| Crystal | Space group | System | Method | Remark | Result |
|---|---|---|---|---|---|
| PtS₂ (0001) (P-3m1)/BaZrO₃ (100) (Pm-3m) stack | - | - | ML-r2SCAN+rVV10 with HSE06 band edges | - | valence offset (film less substrate) 0.50 eV |
| (312)-oriented CoEuGa₄ surface | Cmcm | - | ML-DFT (r2SCAN) | - | surface energy 1.12 J/m2 |
| crystalline TiCrN₂/ZrO₂, interfacial oxygen 4.5 nm⁻² | - | - | ML-DFT (r2SCAN) | a learned potential made the glass | unrelaxed work of separation 4.33 J/m² |
| (130)-oriented BaI₆Rb₄ surface | Cmcm | - | ML-r2SCAN+rVV10 | - | surface energy 0.21 J/m2 |
| PaGeO4 | P2/c | - | ML-DFT (r2SCAN) | - | hole mass 11.7 m_e |
| CaF₆MgZn | P2/c | - | ML-DFT (r2SCAN) | - | hole mass 11.4 m_e |
| Ca3Sn2S7 | Pbam | - | ML-r2SCAN+rVV10 | - | electron effective mass 0.30 m_e |
| Y2NiSiO6 | P21/c | - | ML-r2SCAN+U and PBEsol+U | - | static dielectric constant 15.9 |
| InSn2S2Cl3 | P21/m | - | ML-r2SCAN+rVV10 | - | hole mass 1.17 m_e |
| Cl₇SbTc | P2₁/c | - | ML-r2SCAN+rVV10 | - | estimated band gap 1.77 eV |
| BiMg₃O₁₂V₄ | P2₁3 | - | ML-DFT (r2SCAN) | - | estimated band gap 0.48 eV |
| (110)-oriented AlN₂Y surface | Pmc2₁ | from the bulk band edges | ML-DFT (r2SCAN) | - | ionization potential 3.35 eV |